{"formula": "trigonal tantalum silicide Ta8Si7", "sg": "P-3m1, #164", "case": "(0001) facet", "xc": "ML-DFT (r2SCAN)", "adsorption energy of C by r2SCAN [eV]": 1.61}
{"formula": "tetragonal Yb8Sm2Ge3As12Rh15", "sg": "P4mm, #99", "case": "neutral V_Rh defect, Rh-rich", "xc": "ML-DFT (r2SCAN)", "formation energy [eV]": 0.47}